Estimates for ideal, clean interfaces

| Formula | Functional | Remark | Result |
|---|---|---|---|
| I41/a CaZnF4(001) on P42/mnm TiO2(100) | estimated r2SCAN+rVV10 | - | work of interfacial separation 0.95 J/m^2 |
| nickel nitride (11-21) on top of tungsten disilicide (001) | estimated r2SCAN+rVV10 | - | work of interfacial separation 3.96 J/m^2 |
| gallium phosphide (100) on top of cubic cadmium selenide (100) | estimated r2SCAN+rVV10 | - | work of interfacial separation 0.93 J/m^2 |
| ZrW<sub>2</sub> (110) on top of ditungsten boride (101) | estimated r2SCAN+rVV10 | - | work of interfacial separation 6.91 J/m^2 |
| gallium phosphide (100) on top of barium tungstate (001) | estimated r2SCAN+rVV10 | - | work of interfacial separation 0.77 J/m^2 |
| film of molybdenum (110) on N-terminated tungsten carbide-structured tantalum nitride (0001) | estimated r2SCAN+rVV10 | this method has passed no lab check, and failed one on pairs that react | work of separation (WoS) 5.69 J/m^2 |
| hafnium (10-11) on top of tantalum (110) | estimated r2SCAN+rVV10 | - | work of interfacial separation 4.12 J/m^2 |
| niobium (110) on top of IrGe (001) | estimated r2SCAN+rVV10 | - | work of interfacial separation 4.06 J/m^2 |
| film of CuPd (110) on Pb-terminated lead titanate (100) | estimated r2SCAN+rVV10 | this method failed a lab check: a work of adhesion's change between two substrates | work of separation (WoS) 1.15 J/m^2 |
| aluminum (100) on top of Cu<sub>2</sub>HgGeS<sub>4</sub> (103) | estimated r2SCAN+rVV10 | this method failed a lab check: work of separation | work of interfacial separation 1.15 J/m^2 |
| copper dialuminide (211) on top of strontium hydride bromide (001) | estimated r2SCAN+rVV10 | this method failed a lab check: work of separation | work of interfacial separation 0.27 J/m^2 |
| AlInAs<sub>2</sub> (112) [zincblende (110)] on top of Bi<sub>2</sub>Al<sub>4</sub>O<sub>9</sub> (100) | estimated r2SCAN+rVV10 | - | work of interfacial separation 0.77 J/m^2 |
| Cmcm NbB(111) on P63/mmc Nb4AlC3(0001) | estimated r2SCAN+rVV10 | - | work of interfacial separation 5.04 J/m^2 |
| Nb<sub>3</sub>Si<sub>2</sub> (100) on top of yttrium nitride (100) | estimated r2SCAN+rVV10 | this method failed a lab check: work of separation | work of interfacial separation 2.48 J/m^2 |
| scandium tantalate (010) on top of aluminum fluoride (01-12) | estimated r2SCAN+rVV10 | - | work of interfacial separation 0.86 J/m^2 |
| palladium diarsenide (110) on top of LaPb<sub>3</sub> (110) | estimated r2SCAN+rVV10 | - | work of interfacial separation 1.7 J/m^2 |
| Fd-3m ScNi2(110) on P63/mmc Mg(0001) | estimated r2SCAN+rVV10 | - | work of interfacial separation 2.64 J/m^2 |
| P6/mmm YbSi2(11-20) on I41/amd YPO4(100) | estimated r2SCAN+rVV10 | this method failed a lab check: work of separation | work of interfacial separation 0.73 J/m^2 |
| Y<sub>5</sub>Si<sub>3</sub> (0001) on top of KDyS<sub>2</sub> (0001) | estimated r2SCAN+rVV10 | this method failed a lab check: work of separation | work of interfacial separation 1.16 J/m^2 |
| FeAl<sub>3</sub>Si<sub>2</sub> (001) on top of Sr<sub>3</sub>P<sub>4</sub> (100) | estimated r2SCAN+rVV10 | this method failed a lab check: work of separation | work of interfacial separation 1.83 J/m^2 |
| Bi<sub>4</sub>Se<sub>3</sub> (0001) on top of tantalum carbide (100) | estimated r2SCAN+rVV10 | - | work of interfacial separation 0.78 J/m^2 |
| Ta<sub>2</sub>Te<sub>3</sub> (20-1) on top of NbIr (100) | estimated r2SCAN+rVV10 | - | work of interfacial separation 1.66 J/m^2 |
| F-43m BeSe(110) on Pnnm In4Te3(010) | estimated r2SCAN+rVV10 | - | work of interfacial separation 0.18 J/m^2 |
| potassium (100) on top of hexagonal gallium nitride (11-20) | estimated r2SCAN+rVV10 | this method failed a lab check: work of separation | work of interfacial separation 0.82 J/m^2 |
| V<sub>2</sub>B<sub>3</sub> (010) on top of cesium hydride (100) | estimated r2SCAN+rVV10 | this method failed a lab check: work of separation | work of interfacial separation 0.84 J/m^2 |
| Y<sub>3</sub>TaO<sub>7</sub> (010) on top of calcium tungstate (001) | estimated r2SCAN+rVV10 | - | work of interfacial separation 1.46 J/m^2 |
| phosphorus (010) on top of SrMg<sub>2</sub>As<sub>2</sub> (0001) | estimated r2SCAN+rVV10 | - | work of interfacial separation 0.57 J/m^2 |
| film of lithium (110) on hafnium monosilicide (210) | estimated r2SCAN+rVV10 | this method has passed no lab check, and failed one on pairs that react | work of separation (WoS) 1.76 J/m^2 |
| silicon carbide (110) [F-43m] on top of tetragonal hafnium oxide (100) | estimated r2SCAN+rVV10 | - | work of interfacial separation 2.22 J/m^2 |
| chromium antimonide (0001) on top of pentatitanium trisilicide (10-11) | estimated r2SCAN+rVV10 | - | work of interfacial separation 2.97 J/m^2 |
| Pm-3m HoHg(110) on P4/nmm LaCuOSe(100) | estimated r2SCAN+rVV10 | this method failed a lab check: work of separation | work of interfacial separation 1.69 J/m^2 |
| ruthenium (10-10) on top of hafnium dihydride (112) | estimated r2SCAN+rVV10 | - | work of interfacial separation 3.82 J/m^2 |